Machine-learning estimates, not calculations

{"formula": "m-zirconium oxide", "case": "Ti(Zr)-Zn(Zr)", "xc": "surrogate HSE06", "binding energy (positive if they attract) (Ti_Zr(0) + Zn_Zr(0) → Ti_Zr–Zn_Zr(0)) [eV]": 0.35}